Approximate values: calculated results with some random noise added.

The entry for the junction between SiGe (Ge content 96.875%) and Si0.4375Ge0.46875Sn0.09375 grown on Ge(110) records the approximate HSE06 + SOC valence-band offset (first layer minus the second layer) as 0.42 eV.
For In0.125Al0.875As/Al0.5625Ga0.4375As0.9375Sb0.0625 on GaAs(001), approximate HSE06 + SOC gives the valence-band offset (first layer minus the second layer) as about -0.37 eV.
Density functional theory with approximate dielectric-dependent hybrid + SOC puts the valence-band offset (first layer minus the second layer) for PbSnO3/LaScO3 on LaScO3(001) at about 0.7 eV.
Note that the approximate HSE06 + SOC valence-band offset (first layer minus the second layer) for ZnTe/Hg0.4375Cd0.25Mg0.3125Se on ZnTe(001) is about 0.8 eV.
Approximate HSE06 + SOC predicts the valence-band offset (first layer minus the second layer) for the junction between In0.0625Al0.9375As0.9375P0.0625 and AlGaAs (Al content 56.25%) grown on Al0.5625Ga0.4375As(110) to be about -0.17 eV.
